Estimated by a model fitted to DFT

With surrogate HSE06, we obtain for the Si_Al-Zn_Al complex in theta-Al2O3 a neutral binding energy of 5.92 eV.
Calculations on the Sr_Si-V_O complex in zircon-type ZrSiO4 with estimated HSE06 yield a reaction energy gain for Sr_Si(-2) + v_O(0) → Sr_Si–v_O(-2) of 1.2 eV.